Surrogate-model predictions

C49 ZrSi$_{2}$(010)/cubic CoAl(110) junction
functional: surrogate r2SCAN+rVV10
work of separation (WoS): 3.9 J m⁻²

face-centered cubic Pd(100)/cubic ScPdSb(100) junction
functional: surrogate r2SCAN+rVV10
remark: this method failed a lab check: work of separation
work of separation (WoS): 3 J m⁻²

hexagonal Ru(0001)/cubic HfW$_{2}$(111) junction
functional: surrogate r2SCAN+rVV10
work of separation (WoS): 6 J m⁻²

Pmmm KAuO2(001) on P3221 SiO2(01-11)
functional: surrogate r2SCAN+rVV10
work of separation (WoS): 0.7 J m⁻²

trigonal Ta$_{2}$C(0001)/rhombohedral LaAlO$_{3}$(0001) junction
functional: surrogate r2SCAN+rVV10
remark: this method failed a lab check: work of separation
work of separation (WoS): 1.2 J m⁻²

B-terminated HfB$_{2}$(0001) (aluminium diboride structure)–Ir(111) interface
functional: surrogate r2SCAN+rVV10
remark: this method has passed no lab check, and failed one on pairs that react
interfacial cleavage energy: 4.9 J m⁻²

α-Al(100)/cubic HgF$_{2}$(110) junction
functional: surrogate r2SCAN+rVV10
remark: this method failed a lab check: work of separation
work of separation (WoS): 3.7 J m⁻²

face-centered cubic Au(110)/cubic Sc$_{4}$C$_{3}$(100) junction
functional: surrogate r2SCAN+rVV10
remark: this method failed a lab check: work of separation
work of separation (WoS): 3 J m⁻²

hexagonal WC(11-20)/tetragonal CsAgO(110) junction
functional: surrogate r2SCAN+rVV10
remark: this method failed a lab check: work of separation
work of separation (WoS): 1.2 J m⁻²

α-Al(111)/tetragonal K$_{2}$MgH$_{4}$(001) junction
functional: surrogate r2SCAN+rVV10
remark: this method failed a lab check: work of separation
work of separation (WoS): 0.3 J m⁻²

B2 TbZn(100)/cubic ScS(100) junction
functional: surrogate r2SCAN+rVV10
work of separation (WoS): 2.1 J m⁻²

P63/mmc V2GaC(10-10) on I4/mmm BaO2(110)
functional: surrogate r2SCAN+rVV10
remark: this method failed a lab check: work of separation
work of separation (WoS): 0.5 J m⁻²

cubic CoSi(100)/trigonal CaMg$_{2}$N$_{2}$(10-11) junction
functional: surrogate r2SCAN+rVV10
remark: this method failed a lab check: work of separation
work of separation (WoS): 1.4 J m⁻²

Cmcm BaPd(111) on Fm-3m Pd(110)
functional: surrogate r2SCAN+rVV10
work of separation (WoS): 2.8 J m⁻²

tetragonal Zr$_{2}$Ni(211)/face-centered cubic Ni(100) junction
functional: surrogate r2SCAN+rVV10
work of separation (WoS): 4.5 J m⁻²

monoclinic NbSe$_{3}$(10-1)/cubic ThO$_{2}$(111) junction
functional: surrogate r2SCAN+rVV10
remark: this method failed a lab check: work of separation
work of separation (WoS): 0.4 J m⁻²

orthorhombic Cu$_{2}$GeTe$_{3}$(101)/zircon-type CaCrO$_{4}$(100) junction
functional: surrogate r2SCAN+rVV10
remark: this method failed a lab check: work of separation
work of separation (WoS): 0.6 J m⁻²

cubic CuCl(110)/tetragonal CuInS$_{2}$(110) junction
functional: surrogate r2SCAN+rVV10
work of separation (WoS): 0.9 J m⁻²

PbFCl-type LaSF(101)/rhombohedral SrCN$_{2}$(01-12) junction
functional: surrogate r2SCAN+rVV10
work of separation (WoS): 1 J m⁻²

cubic LuPd(100)/cubic CdTe(100) junction
functional: surrogate r2SCAN+rVV10
remark: this method failed a lab check: work of separation
work of separation (WoS): 2 J m⁻²

cubic Laves phase HfMo$_{2}$(111)/B2 NdCd(110) junction
functional: surrogate r2SCAN+rVV10
work of separation (WoS): 3.2 J m⁻²

hexagonal Hf$_{5}$Al$_{3}$N(0001)/face-centered cubic Ag(111) junction
functional: surrogate r2SCAN+rVV10
work of separation (WoS): 2.7 J m⁻²

cubic Ge(100)/tetragonal AgLaOS(001) junction
functional: surrogate r2SCAN+rVV10
work of separation (WoS): 2 J m⁻²

tetragonal Mn$_{3}$Ga(001)/body-centered cubic Na(100) junction
functional: surrogate r2SCAN+rVV10
work of separation (WoS): 1.1 J m⁻²